Machine-learning estimates, not calculations

cubic CaTe (100) grown on rhombohedral GeTe (112̄0) was studied in surrogate r²SCAN+rVV10, where its interface separation energy equals 0.47 J m⁻².
Within surrogate r²SCAN+rVV10, cubic ZrO₂ (110) grown on orthorhombic perovskite NaMgF₃ (010) is found to have an interface separation energy of 1.26 J m⁻².
Within surrogate r²SCAN+rVV10, hexagonal TaB₂ (0001) grown on rhombohedral RbErO₂ (101̄4) (remark: this method failed a lab check: work of separation) is found to have an interface separation energy of 1.28 J m⁻².
Within surrogate r²SCAN+rVV10, monoclinic Co₂Al₉ (101) grown on orthorhombic Mo₂C (101) is found to have an interface separation energy of 3.72 J m⁻².
Within surrogate r²SCAN+rVV10, Pt3Sn(111) on Si-ended CoSi(111) (FeSi structure) (remark: this method has passed no lab check, and failed one on pairs that react) is found to have a work of interfacial separation per unit area of 3.26 J m⁻².
Heusler Co₂MnSn (100) grown on cubic ZnAl₂O₄ (110) was studied in surrogate r²SCAN+rVV10 (remark: this method failed a lab check: work of separation), where its interface separation energy equals 1.86 J m⁻².
D0a TaNi₃ (001) grown on tetragonal Pd₄S (100) was studied in surrogate r²SCAN+rVV10, where its interface separation energy equals 3.97 J m⁻².
Within surrogate r²SCAN+rVV10, cubic AuZn (110) grown on fcc Rh (110) is found to have an interface separation energy of 3.87 J m⁻².
Within surrogate r²SCAN+rVV10, orthorhombic SrSi₆N₈ (100) grown on P-AuBr (001) is found to have an interface separation energy of 0.3 J m⁻².
cubic PbS (110) grown on monoclinic BaBiO₃ (010) was studied in surrogate r²SCAN+rVV10, where its interface separation energy equals 0.83 J m⁻².
cubic LiBr (100) grown on hexagonal BaAgP (101̄0) was studied in surrogate r²SCAN+rVV10, where its interface separation energy equals 0.39 J m⁻².
Within surrogate r²SCAN+rVV10, cubic PbTe (100) grown on trigonal HfS₂ (0001) is found to have an interface separation energy of 0.35 J m⁻².
Within surrogate r²SCAN+rVV10, Ir(001) on Zr-ended Zr2SnC(0001) (211 MAX structure) (remark: this method has passed no lab check, and failed one on pairs that react) is found to have a work of interfacial separation per unit area of 6.03 J m⁻².
Within surrogate r²SCAN+rVV10, orthorhombic BaPd (010) grown on cubic OsSi (110) (remark: this method failed a lab check: work of separation) is found to have an interface separation energy of 2.08 J m⁻².
Within surrogate r²SCAN+rVV10, R3m NiS(11-20) on Im-3m W(100) is found to have an interface separation energy of 3.94 J m⁻².
Within surrogate r²SCAN+rVV10, hexagonal YCu₅ (0001) grown on hexagonal CdSe (0001)B (remark: this method failed a lab check: work of separation) is found to have an interface separation energy of 2 J m⁻².
hexagonal Ti₂InN (0001) grown on cubic LaCd (100) was studied in surrogate r²SCAN+rVV10, where its interface separation energy equals 2.81 J m⁻².
P63/mmc Ti2GaN(10-10) on P63/mmc Ru2B3(10-12) was studied in surrogate r²SCAN+rVV10, where its interface separation energy equals 3.64 J m⁻².
rock-salt MgO (100) grown on trigonal ThCu₂P₂ (0001) was studied in surrogate r²SCAN+rVV10, where its interface separation energy equals 0.64 J m⁻².
Within surrogate r²SCAN+rVV10, Im-3m Cr(110) on P4/mmm PdHg(111) is found to have an interface separation energy of 3.31 J m⁻².
P4/mmm TiAlN2(001) [rock salt (100)] on P-3m1 MgAl2C2(0001) was studied in surrogate r²SCAN+rVV10 (remark: this method failed a lab check: work of separation), where its interface separation energy equals 1.81 J m⁻².
Within surrogate r²SCAN+rVV10, cubic YZn (110) grown on fcc Ag (100) is found to have an interface separation energy of 2.44 J m⁻².
Within surrogate r²SCAN+rVV10, orthorhombic Pd₇Se₄ (100) grown on tetragonal HfH₂ (101) is found to have an interface separation energy of 2.55 J m⁻².
Within surrogate r²SCAN+rVV10, Fm-3m Cu(110) on Fm-3m Ac(100) is found to have an interface separation energy of 2.7 J m⁻².